Surrogate-model predictions

I4/mcm Cr5B3(112) on P63/mmc Tb(0001) / surrogate r²SCAN+rVV10 / work of separation: 4.09 J/m²
body-centered cubic Na(110)/tetragonal Mo3B2(201) stack / surrogate r²SCAN+rVV10 / work of separation: 1.52 J/m²
Pm-3m HoRh(110) on R-3m MgCN2(01-12) / surrogate r²SCAN+rVV10 (remark: this method failed a lab check: work of separation) / work of separation: 0.89 J/m²
orthorhombic Ag3Sn(001)/orthorhombic As2SO6(001) stack / surrogate r²SCAN+rVV10 (remark: this method failed a lab check: work of separation) / work of separation: 0.33 J/m²